| crystal | theory | remark | ε(0) |
|---|---|---|---|
| glassy 67.5SiO2-19.2Al2O3-13.2P2O5 (mol%) | ML-r2SCAN meta-GGA | a learned potential made the glass | 4.41 |
| glassy 53.8Bi2O3-46.2ZrO2 (mol%) | ML-r2SCAN meta-GGA | a learned potential made the glass | 25.4 |
| glassy 65.8ZnO-18.1In2O3-16.1Ga2O3 (mol%) | ML-r2SCAN meta-GGA | a learned potential made the glass | 13.5 |
| glassy 35.8In2O3-30.8Ga2O3-23.3SnO2-10HfO2 (mol%) | ML-r2SCAN meta-GGA | a learned potential made the glass | 14.7 |
| amorphous Nb63B24Pb13 oxide | ML-r2SCAN meta-GGA | a learned potential made the glass | 18.4 |
| glassy 26.6Al2O3-45.6HfO2-27.8ZrO2 (mol%) | ML-r2SCAN meta-GGA | a learned potential made the glass | 15.9 |
| amorphous Mg45Ba28Si27 oxide | ML-r2SCAN meta-GGA | a learned potential made the glass | 10.6 |
| glassy 60Y2O3-28Sc2O3-7In2O3-5P2O5 (mol%) | ML-r2SCAN meta-GGA | a learned potential made the glass | 18.0 |
| amorphous Y91La9 oxynitride with 20% N | ML-r2SCAN meta-GGA | a learned potential made the glass | 20.4 |
| glassy 72.5ZnO-17In2O3-10.5SnO2 (mol%) | ML-r2SCAN meta-GGA | a learned potential made the glass | 14.3 |
| glassy 57.3SnO2-17.7Ga2O3-20.7SiO2-4.3Al2O3 (mol%) | ML-r2SCAN meta-GGA | a learned potential made the glass | 11.4 |
| glassy 71.5HfO2-21.2Sc2O3-7.3SiO2 (mol%) | ML-r2SCAN meta-GGA | a learned potential made the glass | 18.6 |
| glassy 67Al2O3-33In2O3 (mol%) | ML-r2SCAN meta-GGA | a learned potential made the glass | 10.9 |
| glassy Al39S61 | ML-r2SCAN meta-GGA | a learned potential made the glass | 8.9 |
| glassy 96Ta2O5-4Al2O3 (mol%) | ML-r2SCAN meta-GGA | a learned potential made the glass | 18.3 |
| glassy Zr0.63Hf0.37O0.58N0.947 | ML-r2SCAN meta-GGA | a learned potential made the glass | 28.9 |
| glassy Al0.83Ta0.1La0.07O0.64N0.64 | ML-r2SCAN meta-GGA | a learned potential made the glass | 12.4 |
| amorphous Ga74W13In13 oxide | ML-r2SCAN meta-GGA | a learned potential made the glass | 11.8 |
| amorphous Ti51Zn31Te18 oxide | ML-r2SCAN meta-GGA | a learned potential made the glass | 23.2 |
| glassy 53PbO-38WO3-9SiO2 (mol%) | ML-r2SCAN meta-GGA | a learned potential made the glass | 17.1 |
| amorphous Nb48Ti35Hf17 oxide | ML-r2SCAN meta-GGA | a learned potential made the glass | 24.6 |
| amorphous Hf54Al23La15Y8 oxide | ML-r2SCAN meta-GGA | a learned potential made the glass | 17.9 |
| glassy 72.7SiO2-20.3MgO-7P2O5 (mol%) | ML-r2SCAN meta-GGA | a learned potential made the glass | 4.72 |
| glassy 55.8ZnO-21.2Ga2O3-17SnO2-6.1GeO2 (mol%) | ML-r2SCAN meta-GGA | a learned potential made the glass | 12.7 |
| glassy 53.9SiO2-19.8La2O3-26.3TiO2 (mol%) | ML-r2SCAN meta-GGA | a learned potential made the glass | 14.0 |
| glassy Ge23S66Te11 | ML-r2SCAN meta-GGA | a learned potential made the glass | 7.06 |
| glassy 37.2TeO2-27.3TiO2-26.2PbO-9.3Ga2O3 (mol%) | ML-r2SCAN meta-GGA | a learned potential made the glass | 20.3 |
| amorphous N75Ta15Si10 oxide | ML-r2SCAN meta-GGA | a learned potential made the glass | 8.7 |
| glassy 54.5TiO2-38.5ZrO2-7Ta2O5 (mol%) | ML-r2SCAN meta-GGA | a learned potential made the glass | 26.1 |
| glassy 60.2La2O3-16.8Al2O3-23TiO2 (mol%) | ML-r2SCAN meta-GGA | a learned potential made the glass | 22.5 |
| amorphous Cu85Ba15 oxide | ML-r2SCAN meta-GGA | a learned potential made the glass | 13.2 |
| amorphous Hf73La27 oxynitride with 41% N | ML-r2SCAN meta-GGA | a learned potential made the glass | 24.3 |